Ba5Gd8Mn4O21 (space group I4/m) | ML-r2SCAN+U | isochoric specific heat at 298 K: 0.325 J/(g K)